Estimates for ideal, clean interfaces

Calculations on Pm-3m HoHg(100) on P63/mcm Nb5N6(0001) with ML-estimated r²SCAN+rVV10 yield an ideal work of separation (W_sep) of 3.26 J/m².